Estimated by a model fitted to DFT

surrogate r²SCAN gives diffusion of the Ru_C-V_C complex in 4H-silicon carbide in P63mc, No. 186 (doubly positive) a migration barrier of 5.41 eV.